Estimates, from a fitted model

# ML-estimated Debye temperature θ_D [K]; ML-estimated bulk modulus [GPa]; ML-estimated thermal conductivity [W/m·K]; ML-estimated rigidity modulus [gigapascals]
W0.34Pd0.66: 359 249 44.6 108
Li0.12Na0.48CoO2: 403 93 5.5 39.7
ScCoB4: 880 215 34.0 169
Sr2C: 215 32.3 3.31 15.1
Sm2Ir5Sn: 246 184 8.7 68
Y4Cd6Si3Ge3: 312 77 8.6 45.1
Er2Mo3Ge5: 348 136 5.1 73
Nb0.34Gd0.66: 194 55 9.0 25.8